Q: What does ML-r²SCAN give for B4 Cu5 Sc2 (No. 55)?
A: The bulk modulus is 168 GPa.

Task: estimate the ML-r²SCAN result for Ga1 Li1 P2 (No. 29).
Answer: bulk modulus 53 GPa

Q: What does ML-r²SCAN+rVV10 give for Al6 K1 N5 O2 (No. 115)?
A: The bulk modulus is 149 GPa.

Task: estimate the ML-r²SCAN+D4 result for Ga2Cl (Cmcm).
Answer: bulk modulus 25.4 GPa